Read every value below as a machine-learned estimate of what the stated method would give, not as a calculation or measurement. Some random noise has been added.

Within the ML-r2SCAN approximation, the segregation energy (best interface site versus semiconductor bulk, negative values favour pile-up) for the PdIn/Ge(001) heterointerface hosting the Ag interstitial (remark: an idealized interface) takes the value about -1.9 eV.
The ML-r2SCAN interfacial work of separation for MoB2(10-14) (rhombohedral MoB2 structure) covered first with 2.9e14 N atoms per square centimetre and then with Ir(111) (remark: not checked against measurements) is 2.9 J/m².
The relaxed separation energy per unit area for Pd(111) bonded to HfO2(111) (baddeleyite structure) with Cr at 3.1 atoms per nm² in between (remark: not checked against measurements), according to ML-r2SCAN, is about 0.9 J/m2.
With ML-HSE06, the vacancy-dopant cluster binding energy (amount by which the neutral cluster lies below all its isolated neutral parts) for the dopant-decorated vacancy Se3TeV in Ge (Fd-3m) is about 8.7 eV.
Here the relaxed adhesion energy (work per area to split the interface, minimized over which surface keeps the impurity) for a film of Ta(110) on In2O3(110) (bixbyite structure) with H at 3/4 monolayer coverage at the interface (remark: this method failed a lab check: a work of adhesion's change between two substrates) is given by ML-r2SCAN+rVV10 as 2.2 J/m2.
ML-r2SCAN+rVV10 predicts the work of separation (relaxed, with the impurity staying on whichever surface gives the lower energy) for Na(110)/N-ended ε-TaN-type TaN(11-21) with B at 9.5 atoms per nm² between film and substrate (remark: this method has passed no lab check, and failed one on pairs that react) to be about 1.41 J/m2.
For the relaxed work of adhesion for the Os(0001)/Co2Si-type Ni2Si(210) interface after the addition of B impurities at 4.8e14 cm⁻² (remark: this method has passed no lab check, and failed one on pairs that react), the ML-r2SCAN+rVV10 value is about 4.3 J/m².
With exchange and correlation described by ML-HSE06, the neutral-pair binding energy (positive when the pair is more stable than its separate neutral parts) for InP containing the Mo interstitial and C at a site normally held by P as nearest neighbours is 2.01 eV.
For V(110) deposited over an amount of N equivalent to 0.41 ML on lithium niobate-type LiTaO3(10-10) (remark: not checked against measurements), the ML-r2SCAN relaxed separation work is 1.5 J/m2.
For the Na_i defect sitting between the CoSi2 film and the Ge(001) surface (remark: an idealized interface), ML-r2SCAN gives the minimum segregation energy (interface minus semiconductor interior, at the most favourable site) as -1.87 eV.
The ML-r2SCAN+rVV10 film-substrate work of separation (including relaxation, with the impurity remaining on the surface where it is more stable) for Ir(111) bonded to Pd2Si(0001) (Fe2P structure) with a sheet density of 6.5e14 C atoms per cm² in between (remark: this method has passed no lab check, and failed one on pairs that react) is about 2.82 J/m2.
